Surrogate-model predictions

According to ML-predicted r2SCAN+rVV10, a CuAl₂ (110)/Fe (110) stack has a work of separation of 4 J/m².

According to ML-predicted r2SCAN+rVV10, an InP (100)/CuInO₂ (112̄0) stack has a work of separation of 1.2 J/m².

At the ML-predicted r2SCAN+rVV10 level, Pnnm PtGe2(101) on Fm-3m Rh(110) shows a work of separation of 3.6 J/m².

At the ML-predicted r2SCAN+rVV10 level, a Tc (0001)/NbAs (001) stack shows a work of separation of 4.8 J/m².

According to ML-predicted r2SCAN+rVV10, a ZrB₁₂ (111)/Ti₆O (0001) stack has a work of separation of 8.5 J/m².

According to ML-predicted r2SCAN+rVV10, P-4m2 InGaAs2(100) [zincblende (110)] on Pnma LaYO3(100) has a work of separation of 1.4 J/m².

According to ML-predicted r2SCAN+rVV10, a ZrTe₅ (010)/Bi₂O₂Te (101) stack (remark: this method failed a lab check: work of separation) has a work of separation of 0.3 J/m².

At the ML-predicted r2SCAN+rVV10 level, KMgF₃ (110) (cubic perovskite type) with an Ag (001) overlayer (remark: this method failed a lab check: a work of adhesion's change between two substrates) shows a work of separation of 0.5 J/m².

At the ML-predicted r2SCAN+rVV10 level, a FeSi (110)/Ba₂TiO₄ (101̄) stack shows a work of separation of 1.5 J/m².

At the ML-predicted r2SCAN+rVV10 level, a PrMg (100)/Ru (101̄0) stack shows a work of separation of 3.8 J/m².

At the ML-predicted r2SCAN+rVV10 level, an InN (112̄0)/LaYO₃ (001) stack shows a work of separation of 1.7 J/m².

According to ML-predicted r2SCAN+rVV10, MgB₂ (101̄1) (aluminium diboride type) with an Ag (001) overlayer (remark: this method has passed no lab check, and failed one on pairs that react) has a work of separation of 2 J/m².

According to ML-predicted r2SCAN+rVV10, a HoMg (110)/Ta₂AlC (0001) stack has a work of separation of 3.3 J/m².

At the ML-predicted r2SCAN+rVV10 level, an InN (112̄0)/Zn₂SnO₄ (001) [spinel (100)] stack shows a work of separation of 1.9 J/m².

At the ML-predicted r2SCAN+rVV10 level, a monoclinic MoTe₂ (001)/PtS (100) stack (remark: this method failed a lab check: work of separation) shows a work of separation of 1.1 J/m².

According to ML-predicted r2SCAN+rVV10, a Ru₄Si₃ (010)/YNi₂ (111) stack has a work of separation of 3.4 J/m².

According to ML-predicted r2SCAN+rVV10, a Mg (101̄1)/cubic TaN (100) stack has a work of separation of 1.8 J/m².

According to ML-predicted r2SCAN+rVV10, a FeCo (110)/PtGe₂ (010) stack has a work of separation of 2.9 J/m².

According to ML-predicted r2SCAN+rVV10, I4/mcm Co2B(211) on Pm-3m YZn(100) has a work of separation of 4 J/m².

According to ML-predicted r2SCAN+rVV10, a FeNi₃ (111)/LaCu₂ (0001) stack has a work of separation of 3.5 J/m².

At the ML-predicted r2SCAN+rVV10 level, a PdCoO₂ (011̄5)/NbRh₃ (100) stack shows a work of separation of 3.9 J/m².

At the ML-predicted r2SCAN+rVV10 level, a V₃B₂ (100)/Ag₂BaS₂ (101̄1) stack (remark: this method failed a lab check: work of separation) shows a work of separation of 2.3 J/m².

According to ML-predicted r2SCAN+rVV10, a BiTi₈O₇ (010)/YB₆ (110) stack has a work of separation of 2.5 J/m².

According to ML-predicted r2SCAN+rVV10, a Cu₂WS₄ (001)/SrBi₂Ta₂O₉ (100) stack has a work of separation of 0.3 J/m².

At the ML-predicted r2SCAN+rVV10 level, a ScAs (100)/CoB (110) stack shows a work of separation of 2.6 J/m².

At the ML-predicted r2SCAN+rVV10 level, a Sb₂Te (0001)/Ta₄AlC₃ (0001) stack shows a work of separation of 1.8 J/m².

According to ML-predicted r2SCAN+rVV10, an AuSn (101̄0)/TaB₂ (101̄1) stack has a work of separation of 1.3 J/m².

According to ML-predicted r2SCAN+rVV10, I-4 Ni3P(100) on I4/mcm SrS2(001) (remark: this method failed a lab check: work of separation) has a work of separation of 2.5 J/m².

At the ML-predicted r2SCAN+rVV10 level, I4/mmm Mn2Au(001) on Pnma PdSi(111) shows a work of separation of 3.2 J/m².

According to ML-predicted r2SCAN+rVV10, Fm-3m ZrN(100) on Fm-3m CdO(100) (remark: this method failed a lab check: work of separation) has a work of separation of 3.1 J/m².

At the ML-predicted r2SCAN+rVV10 level, P63/mmc InSe(0001) on F-43m BeTe(110) shows a work of separation of 0.2 J/m².

At the ML-predicted r2SCAN+rVV10 level, P6/mmm TaB2(10-11) on P63/mmc Tm(0001) shows a work of separation of 3.6 J/m².